Y2CuO4 (P4/ncc), at 300 K | ML-r2SCAN meta-GGA | frequency below which heat is carried (50%) 68.6 cm-1
triclinic ordered Ti$_{0.25}$Hf$_{0.75}$O$_{2}$ (#2), temp. 300 K | ML-r2SCAN meta-GGA | frequency below which heat is carried (50%) 62.7 cm-1
Cd2OS (Cmc21), at 300 K | ML-r2SCAN meta-GGA | frequency below which heat is carried (50%) 39.8 cm-1
orthorhombic LaZr$_{2}$F$_{11}$ (#72), temp. 300 K | ML-r2SCAN meta-GGA | frequency below which heat is carried (50%) 75.0 cm-1
triclinic Co$_{3}$Cr$_{4}$(AsO$_{4}$)$_{6}$ (#2), temp. 300 K | ML-r2SCAN+U | frequency below which heat is carried (50%) 64.1 cm-1
tetragonal nickel selenide (NiSe) (#84), temp. 300 K | ML-r2SCAN meta-GGA | frequency below which heat is carried (50%) 45.4 cm-1
monoclinic LiSnP$_{2}$O$_{7}$ (#4), temp. 300 K | ML-r2SCAN+U | frequency below which heat is carried (50%) 43.6 cm-1
tetragonal ordered Sr$_{0.75}$Ca$_{0.25}$F$_{2}$ (#136), temp. 300 K | ML-r2SCAN meta-GGA | frequency below which heat is carried (50%) 57.8 cm-1
BP (R-3m), at 300 K | ML-r2SCAN+rVV10 | frequency below which heat is carried (50%) 179 cm-1
BaTiAl2S6 (P-421c), at 300 K | ML-r2SCAN meta-GGA | frequency below which heat is carried (50%) 59.6 cm-1
monoclinic K$_{6}$ZnCo$_{2}$Br$_{4}$Cl$_{8}$ (#14), temp. 300 K | ML-r2SCAN+U | frequency below which heat is carried (50%) 28.4 cm-1
orthorhombic Gd$_{2}$SrO$_{6}$ (#19), temp. 300 K | ML-r2SCAN meta-GGA | frequency below which heat is carried (50%) 52.0 cm-1